* monoclinic BCuSbTe4 (space group #7): ML-hybrid DFT (HSE06) estimated band gap 0.28 eV
* ErGa2/Si(111) stack: ML-r2SCAN with HSE06 band edges (remark: this method failed a lab check; 4f levels left out) electron barrier 0.30 eV
* trigonal BiNp2O9Rb3 (space group #164): ML-hybrid DFT (HSE06) estimated band gap 2.48 eV
* LuPd(100) [Pm-3m] on top of Na3P(0001) [P6_3/mmc]: ML-r2SCAN+rVV10 (remark: this method failed a lab check) work of separation 1.10 J/m²
* Te–Lu–O glass (20.8 at.% Te, 15.1 at.% Lu and 64.2 at.% O): ML-r2SCAN+rVV10 (remark: a learned potential made the glass) Young's modulus 57 GPa
* monoclinic ordered CuNiTe1.5S4.5 (space group #12): ML-hybrid DFT (HSE06) estimated band gap 0.09 eV
* amorphous Sn48Al34Zn18 oxide: ML-r2SCAN+rVV10 (remark: a learned potential made the glass) formation energy -2.18 eV/atom
* BaSr2YO4F (space group I4/mcm), (112) surface, from the bulk band edges: ML-DFT (r2SCAN) ionization potential 3.35 eV